Machine-learning estimates, not calculations

Task: estimate the estimated HSE06 result for the nearest-neighbour configuration of the Co interstitial and La occupying one Zr site in monoclinic ZrO2 (P21/c) (remark: shallow levels aren't counted).
Answer: location of ε(-1/-2) above the valence band edge 4.98 eV

Q: What does surrogate HSE06 give for the nearest-neighbour pair of substitutional Be on the In site and one Y atom in place of a host Ga atom in crystalline InGaZnO4, with Ga and Zn ordered in rows (remark: shallow levels aren't counted)?
A: The position of the +2/+1 level above the VBM is 0.01 eV.

Task: estimate the ML-estimated HSE06 result for Lu on Hf's site next to interstitial N in monoclinic HfO2 (P21/c) (remark: shallow levels aren't counted).
Answer: +1/0 thermodynamic level (from VBM) 2.24 eV

Task: estimate the surrogate HSE06 result for As occupying one La site paired with the Re-on-Al substitution at nearest-neighbour distance in rhombohedral LaAlO3 (remark: shallow levels aren't counted).
Answer: location of ε(+1/0) above the valence band edge 3.52 eV

Task: estimate the estimated HSE06 result for a nearest-neighbor pair of an O_i interstitial and substitutional cadmium on the germanium sublattice in diamond-cubic Ge (Fd-3m) (remark: shallow levels aren't counted).
Answer: (-1/-2) level measured from the valence band maximum 0.11 eV

Q: What does ML-estimated HSE06 give for interstitial O beside S replacing a C atom in diamond (remark: shallow levels aren't counted)?
A: The position of the 0/-1 level above the VBM is 4.59 eV.

Q: What does ML-estimated HSE06 give for B on C's site next to interstitial F in zinc-blende SiC (remark: shallow levels aren't counted)?
A: The ε(+1/0) above the valence band maximum is 0.83 eV.

Task: estimate the estimated HSE06 result for the Mn interstitial and an extra Cr atom between lattice sites side by side in bixbyite Sc2O3 (remark: shallow levels aren't counted).
Answer: thermodynamic charge transition level (-1/-2) from the valence band 5.69 eV